Estimates for ideal, clean interfaces

With ML-estimated r2SCAN+rVV10, we obtain for WTe₂(001) [Pmn2₁]/HfTe₅(010) [Cmcm] a work of interfacial separation of 0.22 J/m2.

Calculations on Pm-3m LaMg(100) on C2/m TaSb2(001) with ML-estimated r2SCAN+rVV10 yield a work of interfacial separation of 2.48 J/m2.

With ML-estimated r2SCAN+rVV10, we obtain for LaSb(100) [Fm3̄m]/ErSb(100) [Fm3̄m] a work of interfacial separation of 0.91 J/m2.

With ML-estimated r2SCAN+rVV10, we obtain for Pm-3m NiAl(110) on Pnma Na2S5(110) (remark: this method failed a lab check: work of separation) a work of interfacial separation of 1.2 J/m2.

Calculations on Pbcn Mo2C(101) on P4/mcc NbTe4(110) with ML-estimated r2SCAN+rVV10 yield a work of interfacial separation of 2.4 J/m2.

With ML-estimated r2SCAN+rVV10, we obtain for TaIr₃(111) [Pm3̄m]/NbIr₃(100) [Pm3̄m] a work of interfacial separation of 5.81 J/m2.

Calculations on SrRuO₃(100) [Pnma]/LiGa(110) [Fd3̄m] with ML-estimated r2SCAN+rVV10 yield a work of interfacial separation of 1.96 J/m2.

Calculations on CoPt(001) [P4/mmm]/ZnO(101̄0) [P6₃mc] with ML-estimated r2SCAN+rVV10 (remark: this method failed a lab check: work of separation) yield a work of interfacial separation of 2 J/m2.

With ML-estimated r2SCAN+rVV10, we obtain for Mg(101̄1) [P6₃/mmc]/Cu(111) [Fm3̄m] a work of interfacial separation of 2.32 J/m2.

With ML-estimated r2SCAN+rVV10, we obtain for Ta₂C(0001) [P3̄m1]/Sm₂O₂S(0001) [P3̄m1] (remark: this method failed a lab check: work of separation) a work of interfacial separation of 2.7 J/m2.

Calculations on MgAu(100) [Pm3̄m]/CaF₂(111) [Fm3̄m] with ML-estimated r2SCAN+rVV10 (remark: this method failed a lab check: work of separation) yield a work of interfacial separation of 0.75 J/m2.

Calculations on TmIn₃(100) [Pm3̄m]/C(0001) [P6₃/mmc] with ML-estimated r2SCAN+rVV10 yield a work of interfacial separation of 0.76 J/m2.